Estimates for ideal, clean interfaces

- F-43m GaSb(110)/C222<sub>1</sub> Y<sub>3</sub>TaO<sub>7</sub>(100): ML-predicted r²SCAN+rVV10 interface separation energy 0.71 J/m2